Values estimated by a neural network for possibly hypothetical materials (not first-principles results).

crystal & space group & functional & VB1–VB2 splitting in the spin channel of the VBM [eV] \\
\hline
Ba$_{2}$MnRuO$_{6}$ & Fm$\bar{3}$m & ML-r2SCAN+U & 0.279 \\
Li6VCl8 & Fm-3m & ML-r2SCAN+U+rVV10 & 0.016 \\
FeReO3 & Cmcm & ML-r2SCAN+U & 0.021 \\
Ba$_{6}$Cu$_{5}$SiMo$_{3}$O$_{21}$ & R3m & ML-r2SCAN & 0.024 \\